Mn3As2O6 [Pbam], (111) surface by ML-r2SCAN -> E_vac − E_VBM 4.55 eV
Ia-3 Gd2O3(110) on Fm-3m GeTe(110), fit 2 by ML-r2SCAN+rVV10 with HSE06 band edges (remark: 4f levels left out) -> ΔEv (Gd2O3 relative to GeTe) -3.37 eV
CuHg2GeS4(001) [P-42m] by ML-RPBE -> adsorption energy of atomic carbon at the GGA-RPBE level 4.37 eV
CuZnIn(102) [Pnma] by ML-r2SCAN -> specific surface energy 0.84 J m-2
Ba4P2Se [I4_1/amd] by ML-HSE06 -> estimated band gap 1.38 eV
Pr2Cr5S3O12F15(100) [C2/c], from the bulk band edges by ML-HSE06 (remark: 4f levels left out) -> E_vac − E_VBM 8.11 eV
BaWS4 [P2_1/c] by ML-r2SCAN+rVV10 -> effective hole mass 1.87 m_e
glassy La16.2Zr12.7Mg10.7O60.4 by ML-r2SCAN+rVV10 (remark: a learned potential made the glass) -> formation energy relative to the pure elements -3.53 eV per atom